Surrogate-model predictions

rhombohedral Bi(0001) on top of cubic CoCr2O4(111)
functional: estimated r2SCAN+rVV10
remark: this method failed a lab check: work of separation
interface separation energy: 0.68 J/m²

Pnma YScO3(001) on Pnma SrSnO3(001)
functional: estimated r2SCAN+rVV10
interface separation energy: 3.33 J/m²

α-Ti2Se(110) on top of Fe2P-type Pd2Si(10-10)
functional: estimated r2SCAN+rVV10
interface separation energy: 3.47 J/m²

Sr(001) on V2C(111) (ζ-Fe2N structure)
functional: estimated r2SCAN+rVV10
remark: this method has passed no lab check, and failed one on pairs that react
work of interfacial separation per unit area: 1.83 J/m²

tetragonal Mo2N(001) on top of cubic TiC(100)
functional: estimated r2SCAN+rVV10
interface separation energy: 4.8 J/m²

orthorhombic V2C(110) on top of cubic BeS(100)
functional: estimated r2SCAN+rVV10
remark: this method failed a lab check: work of separation
interface separation energy: 2.71 J/m²

P63mc CdBr2(0001) on P4/nmm ThOS(001)
functional: estimated r2SCAN+rVV10
interface separation energy: 0.24 J/m²

fcc Cu(111) on top of rhombohedral Ga2O3(0001)
functional: estimated r2SCAN+rVV10
remark: this method failed a lab check: work of separation
interface separation energy: 1.31 J/m²

cubic CoGa(110) on top of cubic Ir3Ge7(110)
functional: estimated r2SCAN+rVV10
interface separation energy: 2.77 J/m²

P63/mmc NiSb(10-10) on I4/mcm Co2B(101)
functional: estimated r2SCAN+rVV10
interface separation energy: 2.15 J/m²

I-42d CdGeAs2(101) on Fm-3m KCl(110)
functional: estimated r2SCAN+rVV10
interface separation energy: 0.39 J/m²

orthorhombic HfTe5(010) on top of hexagonal TaB2(0001)
functional: estimated r2SCAN+rVV10
interface separation energy: 1.48 J/m²

face-centered cubic Pt(100) on top of B2 TbZn(110)
functional: estimated r2SCAN+rVV10
interface separation energy: 4.85 J/m²

α-Al(110) on top of cubic YB6(111)
functional: estimated r2SCAN+rVV10
interface separation energy: 1.31 J/m²

tetragonal SnO2(100) on top of rhombohedral Sr2NI(10-11)
functional: estimated r2SCAN+rVV10
interface separation energy: 1 J/m²

cubic HfC(100) on top of cubic ScAs(100)
functional: estimated r2SCAN+rVV10
interface separation energy: 1.06 J/m²

cubic Laves phase ScNi2(110) on top of cubic SrTl(100)
functional: estimated r2SCAN+rVV10
interface separation energy: 2.59 J/m²

I4/mcm Fe2B(101) on P63/mmc Co(0001)
functional: estimated r2SCAN+rVV10
interface separation energy: 4.35 J/m²

tetragonal WSi2(110) on top of hexagonal YB2(10-10)
functional: estimated r2SCAN+rVV10
interface separation energy: 4.59 J/m²

CsCl-type ErMg(100) on top of cubic HfW2(110)
functional: estimated r2SCAN+rVV10
interface separation energy: 3.68 J/m²

RuAl(110) in contact with molybdenum disilicide-structured MoSi2(101)
functional: estimated r2SCAN+rVV10
remark: this method has passed no lab check, and failed one on pairs that react
work of interfacial separation per unit area: 4 J/m²

trigonal PtSe2(0001) on top of hexagonal MoC(10-11)
functional: estimated r2SCAN+rVV10
interface separation energy: 1.46 J/m²

Pm-3m NiAl(110) on P-4m2 AlInAs2(100) [zincblende (110)]
functional: estimated r2SCAN+rVV10
remark: this method failed a lab check: work of separation
interface separation energy: 1.69 J/m²

cubic ZrN(100) on top of cubic Mo3Ge(100)
functional: estimated r2SCAN+rVV10
interface separation energy: 2.9 J/m²

Fe(110) in contact with sinoite-structured Si2N2O(110)
functional: estimated r2SCAN+rVV10
remark: this method failed its lab check
work of interfacial separation per unit area: 2.47 J/m²

P6/mmm AlB2(0001) on Fm-3m Au(110)
functional: estimated r2SCAN+rVV10
interface separation energy: 2.91 J/m²

rhombohedral NiS(02-21) on top of full-Heusler Co2FeAl(110)
functional: estimated r2SCAN+rVV10
interface separation energy: 2.75 J/m²

Pnma Sb2S3(100) on I-42d AgAlS2(101)
functional: estimated r2SCAN+rVV10
interface separation energy: 0.27 J/m²

TaN(11-20) [P-6m2] on top of chalcopyrite AgGaTe2(101)
functional: estimated r2SCAN+rVV10
remark: this method failed a lab check: work of separation
interface separation energy: 1.74 J/m²

pyroxene-type BiGaO3(001) on top of cubic CaF2(110)
functional: estimated r2SCAN+rVV10
interface separation energy: 0.67 J/m²

orthorhombic CrB(111) on top of cubic GaAs(111)A
functional: estimated r2SCAN+rVV10
remark: this method failed a lab check: work of separation
interface separation energy: 1.48 J/m²

hexagonal WC(10-11) on top of tetragonal NbAs(101)
functional: estimated r2SCAN+rVV10
interface separation energy: 3.74 J/m²